Surrogate-model predictions

ML-predicted r2SCAN+rVV10 predicts that cubic TiCoSb(110)/hexagonal WS₂(0001) has a work of separation of 0.62 J/m². ML-predicted r2SCAN+rVV10 gives rhombohedral Mo₃Te₄(101̄1)/hexagonal Nb₃S₄(101̄0) a work of separation of 1.23 J/m². ML-predicted r2SCAN+rVV10 gives orthorhombic BaPdS₂(110)/monoclinic Ga₂O₃(100) a work of separation of 0.59 J/m². ML-predicted r2SCAN+rVV10 gives Pm-3m HoTl(110) on I4/mcm Mo2B(101) a work of separation of 3.38 J/m². ML-predicted r2SCAN+rVV10 gives tetragonal Mo₂B(001)/tetragonal SrWO₄(001) (remark: this method failed a lab check: work of separation) a work of separation of 1.61 J/m². ML-predicted r2SCAN+rVV10 predicts that the W(110)–B-terminated VB₂(0001) (aluminium diboride structure) interface (remark: this method has passed no lab check, and failed one on pairs that react) has a work of separation of 5.56 J/m². ML-predicted r2SCAN+rVV10 gives the Pt₃Sn(111)–OsB₂(210) (ruthenium diboride structure) interface (remark: this method has passed no lab check, and failed one on pairs that react) a work of separation of 3.06 J/m². ML-predicted r2SCAN+rVV10 gives P-3m1 ZrTe2(0001) on P63mc AlN(0001)B (remark: this method failed a lab check: work of separation) a work of separation of 0.68 J/m². ML-predicted r2SCAN+rVV10 gives I4/mcm Ta2Ni(110) on P63/mmc Ti(10-10) a work of separation of 5.26 J/m². ML-predicted r2SCAN+rVV10 predicts that P63/mmc PtSb(10-10) on Pnma NaMgF3(010) (remark: this method failed a lab check: work of separation) has a work of separation of 0.26 J/m². ML-predicted r2SCAN+rVV10 gives cubic LiZnN(110)/trigonal MgBr₂(0001) a work of separation of 0.3 J/m². ML-predicted r2SCAN+rVV10 predicts that hexagonal Ti₂GaC(101̄0)/TiO₂(110) [P4₂/mnm] (remark: this method failed a lab check: work of separation) has a work of separation of 1.9 J/m². ML-predicted r2SCAN+rVV10 gives hexagonal Hf(0001)/hexagonal NbAu₂(112̄0) a work of separation of 4.41 J/m². ML-predicted r2SCAN+rVV10 gives I4/mcm W2B(211) on R3m GeTe(11-20) (remark: this method failed a lab check: work of separation) a work of separation of 2.48 J/m². ML-predicted r2SCAN+rVV10 predicts that triclinic HfZrO₄(001) [baddeleyite (001)]/cubic RbI(110) has a work of separation of 0.38 J/m². ML-predicted r2SCAN+rVV10 predicts that orthorhombic LaRh(111)/tetragonal TiAl(110) has a work of separation of 2.8 J/m². ML-predicted r2SCAN+rVV10 gives rhombohedral KSmS₂(0001)/orthorhombic Bi₂S₃(100) a work of separation of 0.32 J/m². ML-predicted r2SCAN+rVV10 predicts that Pa-3 ZnSe2(100) on P-4m2 HgCdTe2(100) [zincblende (110)] has a work of separation of 0.41 J/m². ML-predicted r2SCAN+rVV10 gives Ce(001) on TiSi2(001) (C49 structure) (remark: this method has passed no lab check, and failed one on pairs that react) a work of separation of 2.68 J/m². ML-predicted r2SCAN+rVV10 gives cubic HfC(100)/monoclinic GeS₂(001) (remark: this method failed a lab check: work of separation) a work of separation of 0.7 J/m². ML-predicted r2SCAN+rVV10 gives orthorhombic NiGe(101)/rhombohedral Y₆WO₁₂(112̄0) (remark: this method failed a lab check: work of separation) a work of separation of 1.08 J/m². ML-predicted r2SCAN+rVV10 gives Imm2 Cu2GeTe3(121) on P3221 SiO2(10-10) (remark: this method failed a lab check: work of separation) a work of separation of 1.66 J/m². ML-predicted r2SCAN+rVV10 gives tetragonal TiAl(110)/hexagonal Zr₅Al₃C(101̄0) a work of separation of 3.21 J/m². ML-predicted r2SCAN+rVV10 gives orthorhombic CuSe₂(010)/orthorhombic Ni₂Si(100) a work of separation of 2.11 J/m².